Estimated by a model fitted to DFT

Task: estimate the surrogate DFT-HSE06 result for the (Zn_Si–N_O) defect complex in alpha-quartz SiO2.
Answer: Eb for N_O′ + Zn_Si′′ -> (N_O–Zn_Si)′′′ (positive if bound) -1.99 eV

Task: estimate the ML-DFT-HSE06 result for the (Sn_In–Si_O) defect complex in bixbyite In2O3 in Ia-3, #206 (remark: shallow levels aren't counted).
Answer: (5+/3+) level relative to the valence band maximum 1.58 eV